Estimated by a model fitted to DFT

* Ag (100) (Fm-3m) on a SrIn2P2 (0001) (P6_3/mmc) substrate: ML-r2SCAN+rVV10 (remark: this method failed a lab check: work of separation) work of separation 1.9 J/m²
* Pmn21 WTe2(001) on Pm-3n Nb3Pt(111): ML-r2SCAN+rVV10 work of separation 2.2 J/m²
* Ge (110) (Fd-3m) on a RbGeI3 (100) (Pm-3m) substrate: ML-r2SCAN+rVV10 work of separation 0.5 J/m²
* W (110) (Im-3m) on a NdSe (100) (Fm-3m) substrate: ML-r2SCAN+rVV10 work of separation 2.2 J/m²
* Im-3m Cr(100) on Pm-3m KMgF3(100): ML-r2SCAN+rVV10 (remark: this method failed a lab check: work of separation) work of separation 0.5 J/m²
* CuAu (101)/NiSi (011) (MnP structure) stack: ML-r2SCAN+rVV10 (remark: this method has passed no lab check, and failed one on pairs that react) work of separation 2.6 J/m²
* Fe3Si (100) (Fm-3m) on a PbTiO3 (100) (Pm-3m) substrate: ML-r2SCAN+rVV10 (remark: this method failed a lab check: work of separation) work of separation 3.1 J/m²
* Pnma CaZrO3(001) on I-42d CdSnP2(110): ML-r2SCAN+rVV10 work of separation 1.3 J/m²
* PtSe2 (0001) (P-3m1) on a WC (11-20) (P-6m2) substrate: ML-r2SCAN+rVV10 work of separation 1.4 J/m²
* Mo(110) on Sn-ended Zr2SnC(0001) (211 MAX structure): ML-r2SCAN+rVV10 (remark: this method has passed no lab check, and failed one on pairs that react) work of separation 3.6 J/m²
* HfTe5 (021) (Cmcm) on a Ta (110) (Im-3m) substrate: ML-r2SCAN+rVV10 work of separation 2.3 J/m²
* FeSn (10-10) (P6/mmm) on an Au (111) (Fm-3m) substrate: ML-r2SCAN+rVV10 work of separation 2.2 J/m²
* K3AuO (100) (Pm-3m) on a Zr3GeO8 (001) (I-42m) substrate: ML-r2SCAN+rVV10 work of separation 0.7 J/m²
* SrHg (110) (Pm-3m) on a ZrRu (111) (Pm-3m) substrate: ML-r2SCAN+rVV10 work of separation 2.3 J/m²
* Cu3Au (100) (Pm-3m) on a LaAlO3 (10-14) (R-3c) substrate: ML-r2SCAN+rVV10 (remark: this method failed a lab check: work of separation) work of separation 1.2 J/m²
* CoSi (111) (P2_13) on a CaCrO4 (110) (I4_1/amd) substrate: ML-r2SCAN+rVV10 (remark: this method failed a lab check: work of separation) work of separation 1.5 J/m²
* CuZn (110)/MoSi2 (001) (molybdenum disilicide structure) stack: ML-r2SCAN+rVV10 (remark: this method has passed no lab check, and failed one on pairs that react) work of separation 2.7 J/m²
* SrHg (110) (Pm-3m) on an YScO3 (001) (Pnma) substrate: ML-r2SCAN+rVV10 (remark: this method failed a lab check: work of separation) work of separation 1.4 J/m²
* Li (110)/MoSi-terminated Mo3Si (001) (A15 structure) stack: ML-r2SCAN+rVV10 (remark: this method has passed no lab check, and failed one on pairs that react) work of separation 2.1 J/m²
* Ni3Si (100) (Pm-3m) on a LaZn5 (11-21) (P6/mmm) substrate: ML-r2SCAN+rVV10 work of separation 3.7 J/m²
* TiGa3 (112) (I4/mmm) on a TaAs (103) (I4_1md) substrate: ML-r2SCAN+rVV10 work of separation 2 J/m²
* Ir2Si (010) (Pnma) on a SrMoO4 (001) (I4_1/a) substrate: ML-r2SCAN+rVV10 (remark: this method failed a lab check: work of separation) work of separation 0.7 J/m²
* Mg (10-11) (P6_3/mmc) on a FeP2 (001) (Pnnm) substrate: ML-r2SCAN+rVV10 (remark: this method failed a lab check: work of separation) work of separation 2.3 J/m²
* CaMg2Bi2 (0001) (P-3m1) on a CaO (100) (Fm-3m) substrate: ML-r2SCAN+rVV10 work of separation 0.8 J/m²